## PbY4O7 (010) (Pmn21)
ML-r2SCAN+rVV10 results
ionization energy: 5.32 eV